Surrogate-model predictions

## w-AlN, Zr-Br pair (ZrAl–BrN)
ML-hybrid DFT (HSE06) results
remark: shallow levels aren't counted
(0/-1) thermodynamic transition level above the valence band edge: 5.11 eV

## hexagonal La2O3, F-Be pair (FO–BeLa)
ML-hybrid DFT (HSE06) results
association energy ((Be_La–F_O) (q = -2) formed from Be_La (q = -1) + F_O (q = -1), energy cost of separating the pair): 0.76 eV